Neural-network predictions for materials that may not exist (not simulated directly).

When Al4Ga2Pd3W4 in P-31m is calculated with ML-r2SCAN, the enthalpy of formation is -0.3 eV/atom.
We ran ML-r2SCAN on Ti3Te2Cu2Si4 in Pm and found that its enthalpy of formation is -0.5 eV/atom.
We ran ML-r2SCAN on Ni₂TiO₄ in P4₃22 and found that its enthalpy of formation is -2.1 eV/atom.
When Ga2B in P2/m is calculated with ML-r2SCAN, the enthalpy of formation is 0.1 eV/atom.
When Al₇ZnGaGe₁₇O₅₁ in P2₁/c is calculated with ML-r2SCAN+rVV10, the enthalpy of formation is -2.1 eV/atom.
We ran ML-r2SCAN on Zr₆GaB₂Pt₆Rh₁₂ in I4/mmm and found that its enthalpy of formation is -0.9 eV/atom.
When PtRh₂Sb₃ in P6₃/mcm is calculated with ML-r2SCAN+rVV10, the enthalpy of formation is -0.4 eV/atom.
We ran ML-r2SCAN+rVV10 on Y₂MnS₄ in Fd3̄m and found that its enthalpy of formation is -2.0 eV/atom.